Machine-learning estimates, not calculations

| Formula | Functional | Remark | W_sep [J m-2] |
|---|---|---|---|
| Fm-3m HfO2 (110)/R-3c Fe2O3 (01-12) junction | surrogate r2SCAN+rVV10 | - | 2.01 |
| Fm-3m ZrO2 (110)/P4_2/mnm TiO2 (110) junction | surrogate r2SCAN+rVV10 | - | 1.35 |
| Pbcn FeAl3Si2 (110)/P4/mbm Ta3B2 (110) junction | surrogate r2SCAN+rVV10 | - | 4.08 |
| Pm-3m FeNi3(100) on R-3m HgIn(11-20) | surrogate r2SCAN+rVV10 | - | 2.44 |
| In (101) on top of SrO-terminated SrTiO3 (001) | surrogate r2SCAN+rVV10 | this method failed a lab check: a work of adhesion's change between two substrates | 0.62 |
| R-3c Ni3C(11-23) on I4/mcm Nb5Si3(101) | surrogate r2SCAN+rVV10 | - | 4.23 |
| P6_3/mmc V2GaC (0001)/Pm-3m LaZn (111) junction | surrogate r2SCAN+rVV10 | - | 3.04 |
| Fd-3m LaRh2 (110)/P6/mmm ScB2 (10-11) junction | surrogate r2SCAN+rVV10 | - | 3.46 |